Machine-learning estimates, not calculations

With ML-predicted r²SCAN+rVV10, we obtain for ScAl3(110) on SrNbO3(010) a W_sep of 2.18 J m-2. With ML-predicted r²SCAN+rVV10, we obtain for Im-3m Li(100) on R-3c AlF3(01-12) (remark: this method failed a lab check: work of separation) a W_sep of 1.17 J m-2.